Rough figures, taken from calculations and perturbed at random

compound  symmetry  case  method  remark  result
zincblende InP  F-43m, no. 216  N at the P position next to O at the P position  approximate HSE06  -  complex binding energy for neutral pair from neutral constituents (positive means attraction) -0.06 eV
zinc-blende AlAs  F-43m  Te on As's site next to interstitial H  approximate HSE06  -  complex binding energy for neutral pair from neutral constituents (positive means attraction) 2.05 eV
alpha-quartz SiO2  -  As at the Si position next to B at the Si position  approximate HSE06  -  complex binding energy for Fermi energy at the valence band edge (positive means attraction) 0.39 eV
sapphire (Al2O3)  -  C at the Al position next to Zn at the Al position  approximate HSE06  -  complex binding energy for (C_Al-Zn_Al)•• from C_Al•• + Zn_Al× (positive means attraction) 0.68 eV
monoclinic HfO2  -  Zr at the Hf position next to Cu at an interstitial site  approximate HSE06  -  complex binding energy for neutral pair from neutral constituents (positive means attraction) -0.26 eV
ZB GaAs  -  Cu at the Ga position next to N at the As position  approximate HSE06  -  complex binding energy for (Cu_Ga-N_As)′ from Cu_Ga′ + N_As× (positive means attraction) 0.21 eV
hexagonal La2O3  P-3m1, no. 164  Ge at the La position next to Zr at the La position  approximate HSE06  Ge_La–Zr_La(0) has rearranged away from the named sites; the host may rearrange around Ge_La–Zr_La(0)  complex binding energy for (Ge_La-Zr_La)× from Ge_La′ + Zr_La• (positive means attraction) 0.4 eV
c-Si  -  In substitutional next to C at an interstitial site  approximate HSE06  -  complex binding energy for (In_Si-C_i)× from In_Si′ + C_i• (positive means attraction) 1.1 eV
bixbyite In2O3  -  Mg at the In position next to Mo at the In position  approximate HSE06  -  complex binding energy for (Mg_In-Mo_In)•• from Mg_In′ + Mo_In••• (positive means attraction) 1.2 eV
4H-SiC  -  C-on-Si antisite next to H at an interstitial site  approximate HSE06  -  complex binding energy for (C_Si-H_i)× from C_Si× + H_i× (positive means attraction) 2.46 eV
cubic Sc2O3  Ia-3  Zr on Sc's site next to Zr on Sc's site  approximate HSE06  -  complex binding energy for neutral pair from neutral constituents (positive means attraction) 0.88 eV
wurtzite GaN  -  Ca at the Ga position next to a vacancy on the N sublattice  approximate HSE06  -  complex binding energy for neutral pair from neutral constituents (positive means attraction) 3.56 eV